ML-r2SCAN+U gives CaCo(SO₃)₂ (Pnma) (at 300 K) an isotopically pure lattice thermal conductivity of 1.93 W/(m K).
ML-r²SCAN gives Rb₃AgMo₂O₈ (P3̄m1) a mean lattice thermal conductivity with one isotope of each element at 300 K by the Boltzmann equation in r2SCAN of 0.59 W/(m K).
ML-r²SCAN gives Na₇SrLa₇Te₇O₉ (C2/m) a mean lattice thermal conductivity with one isotope of each element at 300 K by the Boltzmann equation in r2SCAN of 2.03 W/(m K).
ML-r2SCAN+U gives CoGa2O4 (C2/c) (at 300 K) an isotopically pure lattice thermal conductivity of 20.1 W/(m K).
ML-r²SCAN predicts that CaTi(BO₃)₂ (R3̄) (temperature: 300) has a mean lattice thermal conductivity with one isotope of each element at 300 K by the Boltzmann equation in r2SCAN of 8.9 W/(m K).
ML-r²SCAN gives Ti2Au2O7 (Fd-3m) (temperature: 300) a mean lattice thermal conductivity with one isotope of each element at 300 K by the Boltzmann equation in r2SCAN of 2.69 W/(m K).
ML-r2SCAN+rVV10 predicts that Ca₄ZrO₆ (R3̄c) has a mean lattice thermal conductivity with one isotope of each element at 300 K by the Boltzmann equation in r2SCAN of 2.29 W/(m K).
ML-r²SCAN predicts that BiRhS (P213) has a mean lattice thermal conductivity with one isotope of each element at 300 K by the Boltzmann equation in r2SCAN of 16.3 W/(m K).